Estimated by a model fitted to DFT

- cubic GaP, nearest-neighbour configuration of the Nb-on-Ga substitution and a single O atom replacing P: ML-HSE06 binding energy (positive if they attract) (Nb_Ga(+1) + O_P(+1) → Nb_Ga–O_P(+2)) 0.13 eV
- cubic diamond (C), Sn atom occupying a C site paired with a Fe interstitial: estimated HSE06 (remark: shallow levels aren't counted) +1/0 thermodynamic level (from VBM) 3.58 eV